# Predictions of a model fitted to DFT for known or invented materials (not first-principles results)

1. Sr₃ScO₃Cl₃ (Pnma, No. 62): ML-r2SCAN elastic constant C44 22.4 GPa
2. Mg₄MnAl₂Se₈ (Pnnm, No. 58): ML-r2SCAN effective mass of the electron polaron 0.89 mₑ
3. BaLa2HfO6 (R3): ML-r2SCAN vibrational free energy at 600 K -99 meV atom⁻¹
4. Pnma PtSi(101) on Pnma GeS(100): ML-r²SCAN+rVV10 dipole potential step across the interface 0.75 eV
5. Li6Be3Co2H9C20 (Cmmm): ML-r²SCAN+rVV10 highest magnetic moment on any atom 0.89 Bohr magnetons
6. TaPt2Al3 (Pmc21): ML-r2SCAN real dielectric function ε_1(633 nm) 2.5
7. Zr₂ZnAl (Cmmm, No. 65): ML-r2SCAN ε_2 at 0.5 eV excluding the intraband (Drude) term 58
8. SiBAsP (P2₁/m, No. 11): ML-r2SCAN vibrational free energy at 50 K 69.8 meV atom⁻¹